Machine-learning estimates, not calculations

According to estimated r2SCAN+rVV10, Pa-3 RuS2(100) on P63/mmc InGaO3(0001) has a work of separation of 1.26 J m-2.

According to estimated r2SCAN+rVV10, PdCu₃(100) deposited on TaC(100) has a work of separation of 2.59 J m-2.

According to estimated r2SCAN+rVV10, Pb(001)/GaN(101̄0) (wurtzite type) (remark: this method failed its lab check) has a work of separation of 0.91 J m-2.

According to estimated r2SCAN+rVV10, Pt₂Ge(101̄0) deposited on TlBr(110) (remark: this method failed a lab check: work of separation) has a work of separation of 0.84 J m-2.

At the estimated r2SCAN+rVV10 level, Pm-3m ErMg(110) on P4/mmm MnIr(101) shows a work of separation of 3.28 J m-2.

At the estimated r2SCAN+rVV10 level, Fd-3m TiW(100) [bcc (100)] on Fm-3m YH2(111) shows a work of separation of 2.25 J m-2.

According to estimated r2SCAN+rVV10, Mo₂GaC(101̄2) deposited on RuB₂(100) has a work of separation of 3.1 J m-2.

According to estimated r2SCAN+rVV10, P63/mmc Hf2S(10-10) on R-3m CuInO2(01-12) (remark: this method failed a lab check: work of separation) has a work of separation of 2.59 J m-2.

At the estimated r2SCAN+rVV10 level, Pd₃S(110) deposited on cubic La(111) shows a work of separation of 3.96 J m-2.

According to estimated r2SCAN+rVV10, Ti₂O(101̄0) deposited on YPO₄(110) (remark: this method failed a lab check: work of separation) has a work of separation of 1.94 J m-2.

According to estimated r2SCAN+rVV10, RuGa₂(001) deposited on Ge₂Sb₂Te₅(0001) has a work of separation of 1.14 J m-2.

According to estimated r2SCAN+rVV10, ZrSi₂(010) deposited on NaMgF₃(010) (remark: this method failed a lab check: work of separation) has a work of separation of 1.43 J m-2.

At the estimated r2SCAN+rVV10 level, TaRu(101) deposited on TaNi₃(100) shows a work of separation of 5.05 J m-2.

According to estimated r2SCAN+rVV10, Im-3m Mo(110) on Pnma Pt2Ge3(001) has a work of separation of 3.61 J m-2.

According to estimated r2SCAN+rVV10, Ru₅Si₃(010) deposited on NdAlO₃(011̄2) (remark: this method failed a lab check: work of separation) has a work of separation of 1.62 J m-2.

According to estimated r2SCAN+rVV10, Pm-3m ScAl3(110) on Pnma CsPbBr3(010) (remark: this method failed a lab check: work of separation) has a work of separation of 1.17 J m-2.

At the estimated r2SCAN+rVV10 level, Hf₅Ge₃(101̄1) deposited on ZrAl₃(101) shows a work of separation of 2.92 J m-2.

According to estimated r2SCAN+rVV10, RbLaO₂(0001) deposited on AgCu₂PS₄(010) has a work of separation of 0.3 J m-2.

According to estimated r2SCAN+rVV10, Y(0001)/ZrSi₂(001) (C49 type) (remark: this method has passed no lab check, and failed one on pairs that react) has a work of separation of 2.78 J m-2.

According to estimated r2SCAN+rVV10, TiRu(111) deposited on MgPd(110) has a work of separation of 3 J m-2.

According to estimated r2SCAN+rVV10, MgCO₃(101̄4) deposited on MgCl₂(0001) has a work of separation of 0.19 J m-2.

According to estimated r2SCAN+rVV10, R-3m PtCoO2(0001) on I41/amd GdVO4(100) (remark: this method failed a lab check: work of separation) has a work of separation of 1.99 J m-2.

According to estimated r2SCAN+rVV10, ZrPtGe(100) deposited on Nb(110) has a work of separation of 3.73 J m-2.

According to estimated r2SCAN+rVV10, ZrS(001) deposited on SrPd₂(110) has a work of separation of 1.5 J m-2.